Estimates from a network trained on simulations:

[ML-r²SCAN+rVV10 with HSE06 band edges] AuAl2(111)–single-layer GeS interface (remark: this method failed a lab check): electron barrier = 0.96 eV
[ML-r²SCAN+rVV10 with HSE06 band edges] Ag(100)–single-layer PdSe2 interface (remark: this method failed a lab check): electron barrier = 0.68 eV
[ML-r²SCAN+rVV10 with HSE06 band edges] Pd(110)–single-layer SnS interface (remark: this method failed a lab check): electron barrier = 0.95 eV
[ML-r²SCAN+rVV10 with HSE06 band edges] Ru(11-20)–single-layer InSe interface (remark: this method failed a lab check): electron barrier = 1.03 eV